Task: estimate the ML-r2SCAN+D3 result for glassy gallium-selenium (86 at.% Ga and 14 at.% Se) (remark: a learned potential made the glass).
Answer: estimated gap without tail states 1.68 eV

Task: estimate the ML-r2SCAN meta-GGA result for glassy Ta20.6Y7.8Si7.1O38.7N25.8 (remark: a learned potential made the glass).
Answer: estimated bandgap with tail states 2.65 eV

Task: estimate the ML-HSE06 hybrid DFT result for glassy silicon-arsenic-selenium (22 at.% Si, 4 at.% As and 74 at.% Se) (remark: a learned potential made the glass).
Answer: estimated gap without tail states 2.67 eV

Q: What does ML-r2SCAN meta-GGA give for a-Si0.8Sr0.2ON0.54 (remark: a learned potential made the glass)?
A: The estimated bandgap with tail states is 3.40 eV.